These calculated values have been blurred a little, so none is exact.

In this work, the conduction band lineup (Hg0.0625Cd0.9375S0.75Se0.25 measured from Hg0.375Cd0.0625Mg0.5625S) for the Hg0.375Cd0.0625Mg0.5625S–Hg0.0625Cd0.9375S0.75Se0.25 heterointerface on a (001) InP substrate at the approximate HSE06 with spin–orbit coupling level is about -0.4 eV.
System: Sn on Ga's site next to interstitial N in wurtzite GaN (P63mc); functional: approximate HSE06; binding energy of the complex for neutral defects (positive = bound): about 1.04 eV.
Question: For Zr on Sc's site next to interstitial H in cubic Sc2O3 (Ia-3), what is the binding energy of the complex for neutral defects (positive = bound) in approximate HSE06? Answer: about 3.32 eV.
If approximate r2SCAN is used for Li as an interstitial at the interface of Si0.75Ge0.25 on Si(001) (0.84×10¹⁴ per cm²) (remark: the alloy is an ordered stand-in), the resulting dopant energy at the interface relative to that in bulk Si0.75Ge0.25 is 0.1 eV.
Based on approximate HSE06, the binding energy of the complex for neutral defects (positive = bound) for the lanthanum–lanthanum complex (La_{Sr}–La_{Sr}) in tetragonal strontium titanate (remark: sensitive to the host's soft mode; the perfect host can distort, which the reference lacks) is estimated at about 0.49 eV.
Result for the phosphorus–scandium complex (P_{C}–Sc_{Si}) in 4H-silicon carbide, approximate r2SCAN level, relative energy of the most stable configuration found at 4.4 Å separation (q = 0, closest pair set to zero): 0.4 eV.
Note that the approximate r2SCAN energy of segregation from the silicon interior to the interface for the GaP/Si(001) heterojunction with Te replacing an interfacial Si atom (1.69×10¹⁴ per cm²) is about -0.2 eV.
Approximate r2SCAN predicts the binding energy of the complex for Zn_{Al} (q = 0) + Cu_{i} (q = +2) → (Zn_{Al}–Cu_{i}) (q = +2) (positive = bound) for Zn on Al's site next to interstitial Cu in alpha-Al2O3 (R-3c) (remark: Zn_Al–Cu_i(+2) can rearrange into a lower defect; Zn_Al–Cu_i can rearrange into a lower defect) to be 1.78 eV.
Approximate HSE06 predicts the metastable (2-/-) level's depth below the conduction band minimum for the boron–hydrogen complex (B_{Si}–H_{i}) in hafnon (hafnium silicate) to be 2.82 eV.
